Formula	Symmetry	Method	Highest longitudinal phonon frequency at gamma [cm-1]
Ca₅MgO₆	C2/m, No. 12	ML-r2SCAN+U	584
Rb₃U₂O₇	Cmcm, No. 63	ML-r²SCAN	758
Na3VTe2S2	Cmm2	ML-r2SCAN+rVV10	459
LiTiO(NbO₄)	Pnma, No. 62	ML-r²SCAN	1021
CsAuF4	I4/mcm	ML-r²SCAN	630
Si(SO4)2	R3	ML-r²SCAN	1391
CaMn(SO₄)₂	I4̄m2, No. 119	ML-r2SCAN+U	1248
Ge2As2O7	P-1	ML-r²SCAN	975
KNb(AsO₄)₂	C2/c, No. 15	ML-r²SCAN	1027
NaCr₃S₅	C2/m, No. 12	ML-r²SCAN	391
K₃Er(SO₄)₃	Pc, No. 7	ML-r2SCAN+U	1270
CdZnAsP	P2₁2₁2₁, No. 19	ML-r2SCAN+rVV10	361
YMn(CO₃)₂	P1̄, No. 2	ML-r2SCAN+U	1623
Mg₄NF₅	C2/m, No. 12	ML-r²SCAN	737
C18H17N3	P-1	ML-r2SCAN+rVV10	3345
La2BiCuS5	Pnma	ML-r²SCAN	323
Mn2HF3	C2/m	ML-r2SCAN+U	1506
KSr₂BeOF₅	I2₁3, No. 199	ML-r²SCAN	884
Zn₃BeTe₄	P4̄3m, No. 215	ML-r2SCAN+rVV10	430
Cu2ZnSnSe3S	Cm	ML-r²SCAN	320
Ba3LuYO6	R-3c	ML-r²SCAN	542
LiMg(SeO4)F	Pnma	ML-r²SCAN	992
Mg₂Ge₂As₃P	C2, No. 5	ML-r2SCAN+rVV10	378
CuI2F8	P21/c	ML-r²SCAN	620